{"formula": "Au2Ga contact to Si (111)", "xc": "ML-r2SCAN with HSE06 band edges", "remark": "this method failed a lab check", "electron barrier [eV]": 0.8}